Estimates, from a fitted model

# ML-estimated Debye temperature [K]; ML-estimated Young's modulus [GPa]; ML-estimated bulk modulus [GPa]; ML-estimated rigidity modulus [GPa]
Sr2CuTe0.4S0.6O6 | 380 111 100 42
SmSi4Pt4 | 300 174 180 64
BeAs2H4O6 | 330 37.5 22 15
NbCuGe | 390 209 160 78
Ta0.96Zr0.04 | 260 179 200 69
ErGa2Rh2 | 250 109 130 39
LaFePO0.96F0.04 | 360 131 100 52
Nb4SbPd | 310 201 180 72
DyAgCo4 | 300 124 130 45
Cd2Ge | 230 66 59 26
YAgS2O8 | 350 69 66 27
ScCo2Ge2 | 410 181 140 68
Br3Tm | 140 23.1 17 9
La2Sn3B | 240 87 65 34
NbPtGe0.7Si0.3 | 290 192 210 71
LaIr2B2Rh | 430 281 230 110
PtSb1.6Sn0.4 | 250 138 130 52
Mn0.99Fe0.01F2 | 390 79 90 31
HoFe1.6Cu0.4 | 290 117 100 45
Tl2Rh3 | 230 132 140 49
YMn4Zr12 | 260 92 100 35
S0.55Se0.45 | 150 17.1 10 6.6
Cs12RbBe4In2As9 | 140 22.1 19 9
Fe0.2Nb20.2Ru5.7Ge3.9 | 400 267 220 100